Estimates, from a fitted model

For each compound: ML-estimated bandgap [electron-volts]; ML-estimated low-frequency dielectric constant; ML-estimated indentation hardness [GPa]; ML-estimated shear modulus μ [GPa]
Ag7CsEuS7Sn = 1.59 12.4 1.19 14.9
Na0.8Li0.2Cl = 8.33 6.7 0.265 15.0
InP0.14Sb0.86 = 0.20 16.8 2.77 23.3
Br10Ir2Mo3Se7 = 1.31 7.6 1.44 9.8
Ir2MoO6 = 0.79 16.4 13.7 85
Sr1.92Ca0.08VN3 (#15) = 1.92 16.7 6.7 44.1
NaBr0.01Cl0.99 = 8.35 5.7 0.172 14.4
BaCuS5Sc2 = 1.77 16.3 3.71 37.9
KSmTe2 = 2.19 11.9 1.23 17.6
MoWO0.32S3.68 = 1.95 12.0 6.4 42.8
Rb1.6Cs0.4ZrBr6 (#225) = 3.39 8.1 0.70 7.0
BaLi0.9Na0.1SbS3 = 2.28 17.5 1.73 18.2
Pb2.85Ba0.15As2S8 = 1.87 29.4 0.92 13.0
Li0.2Zn0.5Ga0.8Ge1.5N3 = 3.21 9.9 15.9 95
Cs2GeSe3 = 2.35 7.5 1.00 6.4
Cs1.9Rb0.1TaAgS4 = 2.83 6.9 1.11 7.3
Ba0.06Ca0.94O6ReSr2 = 0.88 17.7 8.3 55
Hg2PdSe3 = 0.70 21.4 0.91 15.8
TeH12C4Se2I4 = 2.30 5.1 1.00 4.71
Nd4S7Se7Si3Zr = 1.97 15.2 2.76 25.5
Ag3RbTe5Y2 = 1.29 14.5 1.38 17.6
GaO3Rb3 = 3.89 8.7 2.16 14.9
Na4Se15Zr3 = 1.71 14.7 1.36 14.5
In3LaO6 = 3.24 15.7 7.9 60
La1.2Sm2.8AlSbS9 = 2.07 20.4 3.13 30.6
RbZn4In5Se12 = 1.97 10.1 2.05 16.7
Cs10Ge2S8Se = 2.89 7.4 1.01 6.7
C4CdLi3N5Rb2 = 4.80 5.8 1.55 9.7
Li2AgPSe4 = 2.15 8.8 1.98 12.1
N4Sc2W = 1.92 20.1 13.0 74
BrH6NaO6 = 5.32 5.2 1.17 11.9
Cu0.16Zn0.84O = 2.81 9.1 5.3 39.5